* In0.625Al0.375As0.5625Sb0.4375–In0.1875Al0.25Ga0.5625Sb heterointerface, pseudomorphic on InAs(001): ML-HSE06 + SOC (remark: this method failed a lab check) valence band offset of In0.625Al0.375As0.5625Sb0.4375 with respect to In0.1875Al0.25Ga0.5625Sb -0.41 eV
* GaAs1−xSbx (x = 0.0625)–InP heterointerface, pseudomorphic on GaAs(110): ML-HSE06 + SOC (remark: this method failed a lab check) valence band offset of GaAs0.9375Sb0.0625 with respect to InP 0.33 eV
* MgxZn1−xO (x = 0.125)–CdxZn1−xO (x = 0.1875) heterointerface, pseudomorphic on GaN(0001): ML-HSE06 + SOC (remark: this method failed a lab check) valence band offset of Mg0.125Zn0.875O with respect to Cd0.1875Zn0.8125O -0.17 eV
* AlAs0.5625P0.4375/In0.125Al0.875As0.875P0.125 on GaAs(001): ML-HSE06 + SOC (remark: this method failed a lab check) valence band offset of AlAs0.5625P0.4375 with respect to In0.125Al0.875As0.875P0.125 -0.22 eV
* In0.625Al0.25Ga0.125As–In0.0625Al0.9375As0.125P0.875 heterointerface, pseudomorphic on InP(001): ML-HSE06 + SOC (remark: this method failed a lab check) valence band offset of In0.625Al0.25Ga0.125As with respect to In0.0625Al0.9375As0.125P0.875 0.44 eV
* InxGa1−xAs (x = 0.5)–InxAl1−xAs (x = 0.8125) heterointerface, pseudomorphic on GaAs0.75Sb0.25(001): ML-HSE06 + SOC (remark: this method failed a lab check) valence band offset of In0.5Ga0.5As with respect to In0.8125Al0.1875As 0.00 eV
* InxGa1−xAs (x = 0.5625)–GaAs heterointerface, pseudomorphic on GaAs(001): ML-HSE06 + SOC (remark: this method failed a lab check) valence band offset of In0.5625Ga0.4375As with respect to GaAs 0.21 eV
* AlAs–AlxGa1−xAs (x = 0.3125) heterointerface, pseudomorphic on Si0.5Ge0.5(001): ML-HSE06 + SOC (remark: this method failed a lab check) valence band offset of AlAs with respect to Al0.3125Ga0.6875As -0.40 eV
* Ge1−xSnx (x = 0.0625)–Si1−xGex (x = 0.3125) heterointerface, pseudomorphic on Si0.96875Ge0.03125(001): ML-HSE06 + SOC (remark: this method failed a lab check) valence band offset of Ge0.9375Sn0.0625 with respect to Si0.6875Ge0.3125 0.87 eV
* Si0.59375Ge0.40625/Hg0.0625Zn0.75Cd0.1875S0.25Se0.75 on Ge0.96875Sn0.03125(001): ML-HSE06 + SOC (remark: this method failed a lab check) valence band offset of Si0.59375Ge0.40625 with respect to Hg0.0625Zn0.75Cd0.1875S0.25Se0.75 1.05 eV
* AlxGa1−xAs (x = 0.3125)–AlAs heterointerface, pseudomorphic on In0.25Al0.75P(001): ML-HSE06 + SOC (remark: this method failed a lab check) valence band offset of Al0.3125Ga0.6875As with respect to AlAs 0.42 eV
* InxAl1−xAs (x = 0.5)–In0.125Al0.875As0.125P0.875 heterointerface, pseudomorphic on InAs(110): ML-HSE06 + SOC (remark: this method failed a lab check) valence band offset of In0.5Al0.5As with respect to In0.125Al0.875As0.125P0.875 0.20 eV
* Al0.4375Ga0.5625As0.3125P0.6875–Al0.125Ga0.875As0.1875Sb0.8125 heterointerface, pseudomorphic on AlAs(001): ML-HSE06 + SOC (remark: this method failed a lab check) valence band offset of Al0.4375Ga0.5625As0.3125P0.6875 with respect to Al0.125Ga0.875As0.1875Sb0.8125 -1.31 eV
* Si1−xGex (x = 0.8125)–Si1−xGex (x = 0.25) heterointerface, pseudomorphic on Ge(001): ML-HSE06 + SOC (remark: this method failed a lab check) valence band offset of Si0.1875Ge0.8125 with respect to Si0.75Ge0.25 0.28 eV
* In0.875Ga0.125As0.125P0.875/InAs on InAs(001): ML-HSE06 + SOC (remark: this method failed a lab check) valence band offset of In0.875Ga0.125As0.125P0.875 with respect to InAs -0.14 eV
* Cd0.5Mg0.5S0.625Te0.375–AlxGa1−xSb (x = 0.375) heterointerface, pseudomorphic on GaSb(001): ML-HSE06 + SOC (remark: this method failed a lab check) valence band offset of Cd0.5Mg0.5S0.625Te0.375 with respect to Al0.375Ga0.625Sb -1.34 eV
* In0.5625Al0.125Ga0.3125As–MgSe1−xTex (x = 0.0625) heterointerface, pseudomorphic on In0.4375Ga0.5625As(001): ML-HSE06 + SOC (remark: this method failed a lab check) valence band offset of In0.5625Al0.125Ga0.3125As with respect to MgSe0.9375Te0.0625 1.46 eV
* GaAs1−xSbx (x = 0.8125)–AlAs heterointerface, pseudomorphic on GaP(001): ML-HSE06 + SOC (remark: this method failed a lab check) valence band offset of GaAs0.1875Sb0.8125 with respect to AlAs 1.66 eV
* InxAl1−xP (x = 0.75)–InxGa1−xSb (x = 0.3125) heterointerface, pseudomorphic on InP(001): ML-HSE06 + SOC (remark: this method failed a lab check) valence band offset of In0.75Al0.25P with respect to In0.3125Ga0.6875Sb -1.43 eV
* Ge–Si1−xGex (x = 0.15625) heterointerface, pseudomorphic on Si0.75Ge0.25(001): ML-HSE06 + SOC (remark: this method failed a lab check) valence band offset of Ge with respect to Si0.84375Ge0.15625 0.85 eV
* InP–InAs1−xPx (x = 0.8125) heterointerface, pseudomorphic on InAs(001): ML-HSE06 + SOC (remark: this method failed a lab check) valence band offset of InP with respect to InAs0.1875P0.8125 -0.06 eV
* InxAl1−xP (x = 0.1875)–AlxGa1−xP (x = 0.375) heterointerface, pseudomorphic on GaP(110): ML-HSE06 + SOC (remark: this method failed a lab check) valence band offset of In0.1875Al0.8125P with respect to Al0.375Ga0.625P -0.11 eV
* InAs1−xSbx (x = 0.0625)–InP1−xSbx (x = 0.5) heterointerface, pseudomorphic on GaSb(110): ML-HSE06 + SOC (remark: this method failed a lab check) valence band offset of InAs0.9375Sb0.0625 with respect to InP0.5Sb0.5 -0.22 eV
* Mg0.25Zn0.75O/Al0.125Ga0.875N on GaN(10−10): ML-HSE06 + SOC (remark: this method failed a lab check) valence band offset of Mg0.25Zn0.75O with respect to Al0.125Ga0.875N -0.08 eV